## Ni2ZnF6 in P4_2/mnm
ML-r²SCAN+U results
hole effective mass: 6 mₑ

## cubic ScAuSn (100) grown on hexagonal GaN (0001)B, coincidence cell 4
ML-r²SCAN+rVV10 with HSE06 band edges results
valence band offset (ScAuSn relative to GaN): 2.7 eV

## IrAuGeSi2 in I4mm
ML-DFT-r2SCAN results
Drude plasma frequency: 5.0 eV

## CaPtB2O6 in R-3
ML-DFT-r2SCAN results
total (electronic + ionic) dielectric constant: 8

## Sc2Na3Se3 in R-3m
ML-DFT-r2SCAN results
remark: without LO-TO splitting
highest-frequency Γ mode without LO–TO splitting: 266 cm⁻¹

## NbFe2Pd8 in P4mm
ML-DFT-r2SCAN results
estimated VBM–CBM gap: 0.0 eV

## Ca4Mn4Be4SiP7 in P21, (301) surface
ML-DFT-r2SCAN results
VBM depth below vacuum: 3.7 eV

## SnSr4Te5 in P-3m1
ML-DFT-r2SCAN results
shear modulus: 22 GPa

## amorphous Te80S20
ML-r²SCAN+rVV10 results
remark: a learned potential made the glass
ΔEf: 0.1 eV/atom

## Cu3TiP2(02-21) surface in R-3m
ML-r²SCAN+rVV10 results
WF: 4.7 eV

## Zn2TiON2 in Cmc21
ML-DFT-r2SCAN results
hole effective mass: 1.8 mₑ

## amorphous (GeO2)0.761(B2O3)0.136(MgO)0.102
ML-r²SCAN+rVV10 results
remark: a learned potential made the glass
modulus of elasticity: 47 GPa

## Sn2LiKTe3 in Pna2_1
ML-DFT-r2SCAN results
high-frequency dielectric constant: 11

## tetragonal WSi2 (101) covered by L12 Ni3Si (110)
ML-r²SCAN+rVV10 results
remark: this method failed a lab check
W_sep: 4.5 J m⁻²

## Hf2N(101) surface in P4_2/mnm
ML-DFT-PBEsol results
surface energy per unit area: 2.6 J m⁻²

## GaPt2Sc2 in C2/c
ML-DFT-r2SCAN results
Drude plasma frequency: 3.0 eV